cadmium chromium sulfide Cd3Cr9S16 [No. 115] / ML-r2SCAN / hole effective mass 4.2 mₑ
amorphous Ga0.6Nb0.4O1.9 on SiGe3 / ML-r2SCAN with hybrid band edges (remark: a learned potential made the glass; this method failed a lab check) / electron tunneling barrier 1.01 eV
LiSr2BrO6 [No. 225] / ML-r2SCAN / electron band mass 0.58 mₑ
BeVTe2 [P63/mmc] / ML-r2SCAN (remark: without LO-TO splitting) / maximum zone-center phonon frequency (no LO-TO splitting) 486 cm⁻¹